Estimates for ideal, clean interfaces

| Formula | Method | Remark | Work of separation [J/m²] |
|---|---|---|---|
| Co₂FeAl(110) (Fm3̄m) grown on Ba₃SnO(110) (Pm3̄m) | surrogate r2SCAN+rVV10 | - | 1.2 |
| Ta₃N₅(110) with a CuZn(110) overlayer | surrogate r2SCAN+rVV10 | this method failed its lab check | 1.2 |
| CaTiO₃(100) with a Ce(001) overlayer | surrogate r2SCAN+rVV10 | this method failed a lab check: a work of adhesion's change between two substrates | 2 |
| NbO(100) (Pm3̄m) grown on InSb(100) (F4̄3m) | surrogate r2SCAN+rVV10 | this method failed a lab check: work of separation | 2 |
| RbErS₂(0001) (R3̄m) grown on RbTbSe₂(112̄0) (R3̄m) | surrogate r2SCAN+rVV10 | - | 0.3 |
| Sn(110) (I4₁/amd) grown on LaRh(010) (Cmcm) | surrogate r2SCAN+rVV10 | - | 2.1 |
| AuSn(0001) (P6₃/mmc) grown on ZrSi₂(021) (Cmcm) | surrogate r2SCAN+rVV10 | - | 2.2 |
| P-3m1 Ta2C(01-11) on Im-3m Na(100) | surrogate r2SCAN+rVV10 | - | 1.1 |
| CuAl(001) (C2/m) grown on InN(101̄0) (P6₃mc) | surrogate r2SCAN+rVV10 | this method failed a lab check: work of separation | 2.3 |
| Ir(111) (Fm3̄m) grown on NdCd(111) (Pm3̄m) | surrogate r2SCAN+rVV10 | - | 3.8 |
| CrB₄(100) (Pnnm) grown on MgI₂(011̄1) (P3̄m1) | surrogate r2SCAN+rVV10 | this method failed a lab check: work of separation | 1.6 |
| TbMg(111) (Pm3̄m) grown on NaN₃(011̄2) (R3̄m) | surrogate r2SCAN+rVV10 | this method failed a lab check: work of separation | 1.2 |
| Y₄C₅(100) (Pbam) grown on Pt₃Ge₂(001) (Pnma) | surrogate r2SCAN+rVV10 | - | 2.4 |
| Ti-terminated CaTiO₃(010) with a W(110) overlayer | surrogate r2SCAN+rVV10 | this method failed a lab check: a work of adhesion's change between two substrates | 2.7 |
| Ta₅B₆(010) (Cmmm) grown on Te₂SO₇(010) (Pmn2₁) | surrogate r2SCAN+rVV10 | this method failed a lab check: work of separation | 0.9 |
| Ta-terminated Ta₂N(0001) with a Sr(111) overlayer | surrogate r2SCAN+rVV10 | this method has passed no lab check, and failed one on pairs that react | 2.3 |